| crystal | space group | theory | result |
|---|---|---|---|
| Tm3Pd2Cu7 | R-3m | ML-r2SCAN meta-GGA | shear modulus G 43 GPa |
| Sr4Ti4Te8H3I | I4/mmm | ML-r2SCAN meta-GGA | predicted energy band gap 0.0 eV |
| monolayer h-BN on Co(0001) | - | ML-r²SCAN+rVV10 | ideal work of separation (unrelaxed) 0.9 J/m^2 |
| Ba12Ag5In | Immm | ML-r2SCAN meta-GGA | bulk modulus B0 15 GPa |